Estimates, from a fitted model

Each compound, then its ML-estimated modulus of elasticity [GPa]
AgCu4S3 (silver copper sulfide) is 61
KYBaTe3 (potassium yttrium barium telluride) is 39.6
Ti0.38Hf0.62N (titanium hafnium nitride) is 423
Rb2Ti6O13 is 165
Sr2SeO is 80
SiB5H11N3 is 23.2
Zr0.9W0.1C (zirconium tungsten carbide) is 412
Al-Co-W-Pd compound Al0.8Co6.32W0.748Pd0.132 is 250
Yb-Sn compound Yb5Sn3 is 68
Si0.83Cu0.17 is 135
Sc11Si10 is 187
I2O7 is 58
Nb-Co compound Nb10.48Co2.52 is 156
Ta-Fe compound Ta0.76Fe0.24 is 257
I4_1/amd GeIr0.92Ru0.08O4 is 235
La-Ga-Ni compound LaGa0.2Ni4.8 is 160